Machine-learning estimates, not calculations

crystal; functional; remark; work of separation [J/m²]
BaAgP (10-10)/BeO2H2 (001); surrogate r²SCAN+rVV10; -; 0.66
P4/mmm BaNb4O6(100) on Fd-3m Ge(100); surrogate r²SCAN+rVV10; this method failed a lab check: work of separation; 2.46
I4/mcm Ta2Ni(110) on Fddd TiGe2(010); surrogate r²SCAN+rVV10; -; 4.44
IrGe4 (10-10)/TaS2 (0001); surrogate r²SCAN+rVV10; -; 1.06
LaMg2 (100)/NbC (100); surrogate r²SCAN+rVV10; -; 2.08
Nb3B2 (110)/Pt2Ge (10-10); surrogate r²SCAN+rVV10; -; 4.8
Ga (100)/WB (001); surrogate r²SCAN+rVV10; -; 2.44
I-42m Cu2CdGeSe4(001) on F-43m ZnS(100); surrogate r²SCAN+rVV10; -; 0.61
Cd (0001)/LaZn (111); surrogate r²SCAN+rVV10; -; 1.63
K3As (0001)/SiS2 (100); surrogate r²SCAN+rVV10; -; 0.24
Hf3Ge (110)/TiRu (110); surrogate r²SCAN+rVV10; -; 4.39
P42/mnm TaO2(110) on Cmc21 K2S3(010); surrogate r²SCAN+rVV10; this method failed a lab check: work of separation; 1.32
Mg2NF (001)/MgAl2O4 (100); surrogate r²SCAN+rVV10; -; 1.6
Re(0001) on ThO2(111) (fluorite structure); surrogate r²SCAN+rVV10; this method failed a lab check: a work of adhesion's change between two substrates; 1.23
CaH2 (001)/InN (10-10); surrogate r²SCAN+rVV10; -; 1.92
Al (111)/PtSi (111) stack; surrogate r²SCAN+rVV10; this method has passed no lab check, and failed one on pairs that react; 2.51
MnGa (001)/Ta3N5 (001); surrogate r²SCAN+rVV10; this method failed a lab check: work of separation; 2.97
TiRu (110)/Pt2Ge (10-11); surrogate r²SCAN+rVV10; -; 4.21
tetragonal YSi2 (001)/AgCl (100); surrogate r²SCAN+rVV10; this method failed a lab check: work of separation; 1.15
Na (110)/Mo-terminated MoB2 (0001) stack; surrogate r²SCAN+rVV10; this method has passed no lab check, and failed one on pairs that react; 1.45
InGaAs2 (112) [zincblende (110)]/BaBr2 (100); surrogate r²SCAN+rVV10; -; 0.38
I4/mmm Bi2O2Te(103) on P4/nmm BaZrN2(001); surrogate r²SCAN+rVV10; -; 0.88
RbNdO2 (10-14)/Ca2Si (001); surrogate r²SCAN+rVV10; -; 0.69
Hf3AlN (021)/Ta5N6 (10-10); surrogate r²SCAN+rVV10; -; 3.92